Estimated by a model fitted to DFT

When I4/mmm La2BiO2(103) on P63/mmc Os(0001) is calculated with estimated r2SCAN+rVV10, the ideal work of separation is 2.15 J m-2.

When a hexagonal tungsten carbide (10-10)/Co2Si-type dinickel germanide (101) junction is calculated with estimated r2SCAN+rVV10, the ideal work of separation is 3.53 J m-2.

We ran estimated r2SCAN+rVV10 on a hexagonal strontium (10-10)/hexagonal holmium (0001) junction and found that its ideal work of separation is 1.43 J m-2.

When a CrB-type nickel monoboride (010)/cubic ScPtSb (110) junction is calculated with estimated r2SCAN+rVV10 (remark: this method failed a lab check: work of separation), the ideal work of separation is 2.11 J m-2.

We ran estimated r2SCAN+rVV10 on an orthorhombic cobalt digermanide (110)/high-temperature barium germanate (001) junction (remark: this method failed a lab check: work of separation) and found that its ideal work of separation is 0.87 J m-2.

We ran estimated r2SCAN+rVV10 on a L21 Co2MnGe (100)/C49 zirconium disilicide (010) junction and found that its ideal work of separation is 4.63 J m-2.

When a hexagonal SrPd5 (0001)/L12 VRh3 (111) junction is calculated with estimated r2SCAN+rVV10, the ideal work of separation is 4.17 J m-2.

We ran estimated r2SCAN+rVV10 on R-3m PdCoO2(0001) on P-421m AgYTe2(001) (remark: this method failed a lab check: work of separation) and found that its ideal work of separation is 2.33 J m-2.

When Fd-3m HfMo2(110) on I4/mmm WSi2(001) is calculated with estimated r2SCAN+rVV10, the ideal work of separation is 4.65 J m-2.

When a face-centered cubic silver (111)/cubic FeNi3 (111) junction is calculated with estimated r2SCAN+rVV10, the ideal work of separation is 2.81 J m-2.

We ran estimated r2SCAN+rVV10 on a monoclinic CuAl (001)/cubic xenon (100) junction (remark: this method failed a lab check: work of separation) and found that its ideal work of separation is 0.25 J m-2.

We ran estimated r2SCAN+rVV10 on a rhombohedral Ge4As2Te7 (0001)/rhombohedral Ca2PI (0001) junction and found that its ideal work of separation is 0.16 J m-2.